Estimates, from a fitted model

# ML-estimated fundamental gap [eV]; ML-estimated Debye characteristic temperature [kelvin]
Ba2MgLi2(SeO)2 3.59, 304
C0.25N0.75 3.95, 287
Bi2Te0.3S2.7 0.74, 188
CsSb5Se8 1.13, 161
Pnma Ca0.89Pr0.11IrO3 0.26, 394
Ca3.71La0.29Bi3 0.35, 186
Al2FeSe4 1.93, 247
R-3m HfTi3Se8 0.10, 219
SrTmNaSe3 3.14, 235
Mg2CdP2 1.77, 355
Cr0.79Fe0.21HoO3 2.33, 506
Ti0.98Sb0.02O2 3.22, 732
V1.97Ho0.03O5 2.18, 437
TbFe5O9 1.93, 540
FeAs0.95P0.05S 0.16, 583
La0.99Sm0.01O1.4H0.2 4.63, 347
AgLu(SO3)2 4.27, 262
BiCrSe3 0.38, 206
LuCaPO 2.09, 368
TbIn0.75Al2.25S6 2.51, 303
P-1 NdB2ClO4 6.13, 424
R-3m RbSmS1.75Te0.25 3.01, 240
TmBiSe2O 0.76, 193
(NH4)2ZnCl4 5.72, 282